GaAs0.3125Sb0.6875/In0.1875Al0.8125As0.125P0.875 on GaAs(001) was studied in ML-HSE06 + spin-orbit coupling (remark: this method failed a lab check), where its hole barrier from the first layer into the second equals 1.66 eV.
A beryllium interstitial defect in Ca$_2$Bi$_2$O$_5$ [P$\bar{1}$, no. 2] was studied in an ML model of the study of a defect (r2SCAN, against HSE06's band edges) (remark: further charges may be stable), where its defect's formation energy in mid-gap, under the growth that favours it equals 1.02 eV.
A niobium-for-titanium substitution in TiGeO$_4$ [Cmmm, no. 65] was studied in ML-HSE (remark: further charges may be stable), where its transition level above valence band (+1/0) equals 2.75 eV.
Sr$_3$Al$_2$TiO$_8$ [P2$_1$/c, no. 14] was studied in ML-HSE, where its predicted band gap equals 5.06 eV.
The (100) surface of TaFe2SbO8 [I41md] was studied in ML-RPBE, where its adsorption energy of Cl by RPBE equals 0.31 eV.
A neutral N vacancy in Ba6Pd2N [P21/c] (N-rich) was studied in ML-r²SCAN, where its defect formation energy equals 1.74 eV.
Within ML-HSE06 + spin-orbit coupling, the Zn$_{0.5}$Cd$_{0.5}$S$_{0.8125}$Te$_{0.1875}$/Zn$_{0.375}$Mg$_{0.625}$S$_{0.1875}$Se$_{0.8125}$ heterojunction (substrate: MgS(001)) (remark: this method failed a lab check) is found to have a hole barrier from the first layer into the second of 0.61 eV.
amorphous Zr/Y-doped Al$_2$O$_3$ (16 cation % Zr and 8 cation % Y) was studied in ML-r2SCAN with HSE06's shift (remark: a learned potential made the glass; this method failed a lab check), where its predicted Tauc gap equals 5.64 eV.
Within ML-RPBE, the (001) surface of Sc2ZrRuC4 [Immm] is found to have an adsorption energy of C by RPBE of 2.53 eV.
Tl2CaBr4 [P213] was studied in ML-HSE, where its electronic permittivity equals 3.88.
A sulfur-site vacancy in KLi$_2$SbS$_4$ [I$\bar{4}$2m, no. 121] (at the defect's most favorable μ limit) was studied in ML-r2SCAN+rVV10 with HSE06 band edges (remark: further charges may be stable), where its formation energy with Fermi level in mid gap equals 0.97 eV.
Within ML-r²SCAN, Sc$_6$V$_7$C$_{12}$ [R$\bar{3}$, no. 148] is found to have a shear modulus of 155 GPa.
Sb vacancy in InSb3S6 [P31] was studied in ML-r2SCAN with HSE06 band edges (remark: further charges may be stable), where its transition level above valence band (0/-1) equals 0.58 eV.
The (100) surface of OF2 [Aea2] (from the bulk band edges) was studied in ML-r²SCAN, where its ionization potential equals 8.61 eV.
KSmO$_2$ [R$\bar{3}$m, no. 166] was studied in ML-PBEsol+U, where its static permittivity equals 16.2.
an a-Zr$_{0.7}$Y$_{0.3}$O$_{1.85}$/1L-WSe$_2$ gate stack was studied in ML-r2SCAN with hybrid band edges (remark: a learned potential made the glass; this method failed a lab check), where its electron barrier equals 1.66 eV.
monolayer phosphorene on Mo(110) was studied in ML-r2SCAN+rVV10 with HSE06 band edges (remark: this method failed a lab check), where its electron barrier equals 0.61 eV.
Within ML-r²SCAN, KGdO$_2$ [R$\bar{3}$m, no. 166] (temperature: 300 K) is found to have an isotopically pure lattice thermal conductivity of 7.6 W/(m K).
Within ML-r2SCAN+rVV10, amorphous Mo91Si9 oxide (remark: a learned potential made the glass) is found to have a density of 4.39 g/cm³.
Ca (111) (Fm$\bar{3}$m)/BaSnO$_3$ (100) (Pm$\bar{3}$m) was studied in ML-r2SCAN+rVV10 with HSE06 band edges (remark: this method failed a lab check), where its electron barrier equals -0.94 eV.
A sodium-for-nitrogen substitution in Al$_{17}$O$_{21}$N$_3$ [P1, no. 1] (at the defect's most favorable μ limit) was studied in ML-r2SCAN with HSE06 band edges (remark: further charges may be stable), where its formation energy with Fermi level in mid gap equals 3.96 eV.
V_Al in Cu2AlScS4 [No. 82] (at the chemical potential limit most favorable to the defect) was studied in ML-r2SCAN with HSE06 band edges (remark: further charges may be stable), where its formation energy with Fermi level in mid gap equals 1.58 eV.
Within ML-r2SCAN+rVV10 with HSE06 band edges, a phosphorus-for-silicon substitution in SiSeS [P2$_1$/c, no. 14] (remark: further charges may be stable) is found to have a transition level above valence band (+1/0) of 1.91 eV.
The (1 1 $\bar{1}$) surface plane of LaTaO$_4$ [C2/c, no. 15] (from the bulk band edges) was studied in ML-r²SCAN, where its ionization potential equals 5.42 eV.
the In$_{0.875}$Ga$_{0.125}$As/GaAs$_{0.1875}$Sb$_{0.8125}$ heterojunction (substrate: InAs(001)) was studied in ML-HSE06 + spin-orbit coupling (remark: this method failed a lab check), where its electron barrier from the first layer into the second equals 0.66 eV.
The (1 1 $\bar{2}$) surface plane of CaTa$_3$C$_4$ [C2/m, no. 12] was studied in ML-r²SCAN, where its surface energy equals 1.24 J/m².
Fm-3m TiN(100) on Cmc21 Mg2PN3(100) was studied in ML-r2SCAN+rVV10 with HSE06 band edges (remark: this method failed a lab check), where its electron barrier equals 2.68 eV.
LiGd$_3$W$_3$SiO$_{16}$ [P$\bar{4}$, no. 81] was studied in ML-r²SCAN, where its predicted band gap equals 3.98 eV.
Within ML-GGA-PBEsol, the (1 0 7) surface plane of HfSi$_2$ [I4$_1$/amd, no. 141] is found to have a work function of 4.38 eV.
ZnP$_2$O$_4$ [P2$_1$/c, no. 14] was studied in ML-r2SCAN+rVV10, where its mean electron mass equals 1.61 electron masses.
Pd in the Ta matrix (T = 550 K) was studied in ML-r²SCAN, where its free energy of segregation to grain boundaries equals -0.54 eV.
Within ML-r2SCAN with HSE06's shift, amorphous Si$_{20.5}$B$_{9.1}$Al$_{6.3}$Hf$_{3.5}$O$_{39.4}$N$_{21.2}$ (remark: a learned potential made the glass; this method failed a lab check) is found to have a predicted Tauc gap of 4.72 eV.